Estimated by a model fitted to DFT

Calculations on tantalum digermanide (0001)/tin monosulfide (100) with ML-estimated r2SCAN+rVV10 (remark: this method failed a lab check: work of separation) yield an ideal work of separation of 1.1 J/m^2.
With ML-estimated r2SCAN+rVV10, we obtain for the interface between lead(001) and thortveitite-structured yttrium disilicate (110) (remark: this method failed a lab check: a work of adhesion's change between two substrates) an ideal work of separation of 0.5 J/m^2.
Calculations on Im-3m Ta(110) on R-3c RhF3(10-14) with ML-estimated r2SCAN+rVV10 (remark: this method failed a lab check: work of separation) yield an ideal work of separation of 5.2 J/m^2.
Calculations on Pm-3n V3Si(100) on I41/amd Mo2N(001) with ML-estimated r2SCAN+rVV10 yield an ideal work of separation of 3.9 J/m^2.